Properties predicted by machine learning for materials that may not exist:

hexagonal InZnHf (P$\bar{6}$2c) by ML-DFT-r2SCAN → width of hyperbolic range 0.000 eV
tetragonal CuZnY$_4$ (I422) by ML-DFT-r2SCAN → width of hyperbolic range 0.000 eV
orthorhombic Ir$_{12}$Mn$_3$Ti$_{16}$Ta (Cmcm) by ML-DFT-r2SCAN → width of hyperbolic range 0.000 eV
orthorhombic BiLi$_2$Te$_3$ (Cmcm) by ML-r2SCAN+rVV10 → width of hyperbolic range 0.579 eV
Sc8CAs3S4 (R-3m) by ML-DFT-r2SCAN → width of hyperbolic range 0.000 eV
La4Pt2Bi (Cmcm) by ML-DFT-r2SCAN → width of hyperbolic range 0.000 eV
triclinic La$_3$Y$_2$SnSb$_8$Pt$_8$ (P1) by ML-DFT-r2SCAN → width of hyperbolic range 0.000 eV
MnFePd2 (P4/mmm) by ML-DFT-r2SCAN → width of hyperbolic range 0.000 eV
MgIr2In2 (Immm) by ML-DFT-r2SCAN → width of hyperbolic range 0.000 eV
Hf4TaNb12Ag3 (I-4m2) by ML-DFT-r2SCAN → width of hyperbolic range 0.000 eV
tetragonal ZnFe$_4$Y$_3$ (P4/mmm) by ML-DFT-r2SCAN → width of hyperbolic range 0.000 eV
tetragonal Au$_4$Sn$_2$AgCd$_2$Ca$_2$ (P4/nmm) by ML-DFT-r2SCAN → width of hyperbolic range 0.000 eV
monoclinic Cu$_{17}$Zn$_6$AlHf$_3$ (C2/c) by ML-DFT-r2SCAN → width of hyperbolic range 0.000 eV
orthorhombic CuNi$_5$Mg$_6$ (Cmmm) by ML-DFT-r2SCAN → width of hyperbolic range 0.000 eV
tetragonal Cu$_3$Mn (P4/mmm) by ML-DFT-r2SCAN → width of hyperbolic range 0.000 eV
monoclinic CuVNb (P2$_1$/m) by ML-DFT-r2SCAN → width of hyperbolic range 0.000 eV
orthorhombic LaB (Cmcm) by ML-r2SCAN+rVV10 → width of hyperbolic range 0.000 eV
tetragonal Ni$_3$LiSr$_2$Ba$_2$P$_4$ (P4mm) by ML-DFT-r2SCAN → width of hyperbolic range 0.076 eV
trigonal CdSm$_2$Ge$_2$ (P$\bar{3}$1c) by ML-DFT-r2SCAN → width of hyperbolic range 0.000 eV
tetragonal HfCuAu$_2$ (P4mm) by ML-DFT-r2SCAN → width of hyperbolic range 0.000 eV
CoSnSi2 (P21/c) by ML-DFT-r2SCAN → width of hyperbolic range 0.000 eV
hexagonal Mo$_{18}$Zn$_3$Nb$_4$Ti$_2$ (P6$_3$/mmc) by ML-DFT-r2SCAN → width of hyperbolic range 0.000 eV
hexagonal SnAgCu$_6$ (P$\bar{6}$m2) by ML-DFT-r2SCAN → width of hyperbolic range 0.000 eV
monoclinic MgGeAl$_4$ (C2/m) by ML-DFT-r2SCAN → width of hyperbolic range 0.000 eV